Learned estimates of DFT results for real and hypothetical materials:

| Formula | Space group | Theory | Result |
|---|---|---|---|
| B1 Li1 S3 Zn1 | Cc | ML-r²SCAN | high-frequency dielectric constant ε∞ (r2SCAN) 4.83 |
| Fr1 Hg1 Na1 S2 | P-4m2 | ML-r²SCAN+rVV10 and PBEsol+U | optical permittivity ε_opt 5.48 |
| Bi2 In1 O6 Y1 | R3 | ML-r²SCANh | optical permittivity ε_opt 4.93 |
| Li3 S4 Ta1 | P-43m | ML-r²SCAN | optical permittivity ε_opt 3.06 |